Machine-learning estimates, not calculations

{"formula": "monoclinic HfO2", "case": "In_Hf-Co_i pair", "xc": "ML-predicted HSE06", "reaction energy gain for In_Hf(-1) + Co_i(+1) → In_Hf–Co_i(0) [eV]": 0.47}
{"formula": "crystalline InGaZnO4, with Ga and Zn ordered in rows", "case": "1NN complex of In at an interstitial site with Sc occupying one Zn site", "xc": "surrogate HSE06", "binding energy for E_F pinned at the valence band's top [eV]": -0.89}